# Estimates from a network trained on simulations (not simulated directly)

AlGa₂Y₆ [Pnma], (100) surface
functional: ML-r2SCAN
WF: 3.04 eV

Rh₂Zr [Cmmm], (310) surface
functional: ML-r2SCAN
WF: 4.26 eV

ZrSnO2 [R-3m], (01-15) surface
functional: ML-r2SCAN
WF: 3.64 eV

GaRh₂V [Pmmm], (010) surface
functional: ML-r2SCAN
WF: 4.60 eV